Estimated by a model fitted to DFT

At the ML-estimated HSE06 level, a pair made of substitutional Zn on the C site and a K interstitial in 4H-SiC (remark: shallow levels aren't counted) shows a transition level above valence band (0/-1) of 1.3 eV. At the surrogate HSE06 level, a pair made of substitutional F on the As site and substitutional Sc on the Al site in zinc-blende AlAs shows a binding energy (positive if they attract) (F_As(-2) + Sc_Al(0) → F_As–Sc_Al(-2)) of 1.03 eV.